According to ML-r²SCAN, amorphous Sb$_{0.76}$Zr$_{0.24}$ (remark: a learned potential made the glass) has a total dielectric constant (electronic + ionic) of 25.

At the ML-r²SCAN level, amorphous Ga$_{0.96}$Na$_{0.04}$O$_x$ (remark: a learned potential made the glass) shows a total dielectric constant (electronic + ionic) of 11.

According to ML-r²SCAN, amorphous B35Si35P30 oxide (remark: a learned potential made the glass) has a total dielectric constant (electronic + ionic) of 4.1.

At the ML-r²SCAN level, amorphous Ta$_{0.76}$Ba$_{0.24}$O$_x$ (remark: a learned potential made the glass) shows a total dielectric constant (electronic + ionic) of 17.

According to ML-r²SCAN, amorphous Na39As19Se27Te15 (remark: a learned potential made the glass) has a total dielectric constant (electronic + ionic) of 14.

At the ML-r²SCAN level, amorphous indium tin oxide (Sn/(In+Sn) = 0.48) (remark: a learned potential made the glass) shows a total dielectric constant (electronic + ionic) of 16.

At the ML-r²SCAN level, amorphous Ti66Si20Nb14 oxide (remark: a learned potential made the glass) shows a total dielectric constant (electronic + ionic) of 20.

According to ML-r²SCAN, amorphous SiTaON (29 at.% Si, 4.3 at.% Ta, 62.7 at.% O and 4 at.% N) (remark: a learned potential made the glass) has a total dielectric constant (electronic + ionic) of 5.0.

At the ML-r²SCAN level, amorphous Bi53Al47 oxynitride with 11% N (remark: a learned potential made the glass) shows a total dielectric constant (electronic + ionic) of 18.

According to ML-r²SCAN, non-crystalline Si0.843C0.157:H (49 at.% H, density 2.000 g/cm³) (remark: a learned potential made the glass) has a total dielectric constant (electronic + ionic) of 10.

According to ML-r²SCAN, amorphous Al47Si35Zr18 oxynitride with 39% N (remark: a learned potential made the glass) has a total dielectric constant (electronic + ionic) of 11.

At the ML-r²SCAN level, amorphous Zr$_{0.77}$Sb$_{0.1}$Ge$_{0.08}$As$_{0.05}$ (remark: a learned potential made the glass) shows a total dielectric constant (electronic + ionic) of 19.

At the ML-r²SCAN level, amorphous aluminum zirconium hafnium oxynitride (Al$_{0.49}$Zr$_{0.32}$Hf$_{0.19}$O$_{0.702}$N$_{0.702}$) (remark: a learned potential made the glass) shows a total dielectric constant (electronic + ionic) of 19.

According to ML-r²SCAN, amorphous Ge52Ga39Bi9 oxide (remark: a learned potential made the glass) has a total dielectric constant (electronic + ionic) of 9.

At the ML-r²SCAN level, amorphous Zr45Cu42Sr13 oxide (remark: a learned potential made the glass) shows a total dielectric constant (electronic + ionic) of 19.

At the ML-r²SCAN level, amorphous Al65B35 oxynitride with 35% N (remark: a learned potential made the glass) shows a total dielectric constant (electronic + ionic) of 8.

According to ML-r²SCAN, amorphous Se35Sb9In56 (remark: a learned potential made the glass) has a total dielectric constant (electronic + ionic) of 29.

According to ML-r²SCAN, amorphous Nb oxynitride with 40% N (remark: a learned potential made the glass) has a total dielectric constant (electronic + ionic) of 32.

According to ML-r²SCAN, amorphous Te$_{0.41}$Ge$_{0.25}$Ga$_{0.17}$Se$_{0.17}$ (remark: a learned potential made the glass) has a total dielectric constant (electronic + ionic) of 20.

According to ML-r²SCAN, amorphous Zr$_{0.47}$Bi$_{0.44}$Ti$_{0.09}$O$_x$ (remark: a learned potential made the glass) has a total dielectric constant (electronic + ionic) of 26.

At the ML-r²SCAN level, amorphous Se oxynitride with 37% N (remark: a learned potential made the glass) shows a total dielectric constant (electronic + ionic) of 9.

At the ML-r²SCAN level, amorphous Hf$_{0.52}$Si$_{0.36}$Zr$_{0.06}$Sr$_{0.06}$O$_x$ (remark: a learned potential made the glass) shows a total dielectric constant (electronic + ionic) of 12.

At the ML-r²SCAN level, amorphous Se$_{0.55}$Ge$_{0.29}$S$_{0.16}$ (remark: a learned potential made the glass) shows a total dielectric constant (electronic + ionic) of 7.2.

According to ML-r²SCAN, amorphous Bi46Si32B22 oxide (remark: a learned potential made the glass) has a total dielectric constant (electronic + ionic) of 13.

At the ML-r²SCAN level, amorphous H45C43B12 at 2.179 g/cm³ (remark: a learned potential made the glass) shows a total dielectric constant (electronic + ionic) of 7.1.

According to ML-r²SCAN, amorphous C76Ca12Al12 oxynitride with 34% N (remark: a learned potential made the glass) has a total dielectric constant (electronic + ionic) of 8.

According to ML-r²SCAN, amorphous zirconium calcium oxynitride (Zr$_{0.78}$Ca$_{0.22}$O$_{0.612}$N$_{0.779}$) (remark: a learned potential made the glass) has a total dielectric constant (electronic + ionic) of 26.

According to ML-r²SCAN, amorphous Si$_{0.89}$Zn$_{0.11}$O$_x$ (remark: a learned potential made the glass) has a total dielectric constant (electronic + ionic) of 4.3.

At the ML-r²SCAN level, amorphous Ge26Sb24S18Se32 (remark: a learned potential made the glass) shows a total dielectric constant (electronic + ionic) of 20.

According to ML-r²SCAN, amorphous aluminum boron oxynitride (Al$_{0.94}$B$_{0.06}$O$_{0.629}$N$_{0.581}$) (remark: a learned potential made the glass) has a total dielectric constant (electronic + ionic) of 9.

According to ML-r²SCAN, amorphous Te$_{0.65}$Si$_{0.24}$In$_{0.11}$ (remark: a learned potential made the glass) has a total dielectric constant (electronic + ionic) of 13.

According to ML-r²SCAN, amorphous Si73N15C5H7 at 2.392 g/cm³ (remark: a learned potential made the glass) has a total dielectric constant (electronic + ionic) of 16.